Approximate values from a learned model.

Formula	Symmetry	Case	Theory	Remark	Result
Ru	Fm-3m	manganese dissolved at low concentration	ML-r2SCAN meta-GGA	-	solution energy referenced to the solute's elemental chemical potential -0.10 eV
CdH9C11SBr3	Pmn21	-	ML-HSE06 hybrid DFT	-	ε_∞ 3.33
TaB2 on top of AlN (000-1)	-	-	ML-r2SCAN with HSE06 band edges	this method failed a lab check	n-type SBH 2.46 eV
Ti3La4O12	P-3	-	ML-r2SCAN meta-GGA	-	hole mass 3.9 m₀
a-Zr0.7Tm0.3O1.85/1L-MoS2	-	-	ML-r2SCAN with hybrid band edges	a learned potential made the glass; this method failed a lab check; 4f levels left out	CBO (Zr0.7Tm0.3O1.85 − MoS2) 2.40 eV
KNaCu2TeBa(001)	Pmmn	-	ML-r2SCAN meta-GGA	-	ionization potential (IP) 2.20 eV
ZrAgRbTe3	P21/m	-	ML-r2SCAN meta-GGA	-	bulk modulus B_0 23.0 GPa
HfY3Tl3S8	R-3m	S vacancy (V_S), at the allowed chemical potentials that minimize its formation energy	ML-r2SCAN+rVV10 with HSE06 band edges	further charges may be stable	defect formation enthalpy with the Fermi energy at midgap 2.41 eV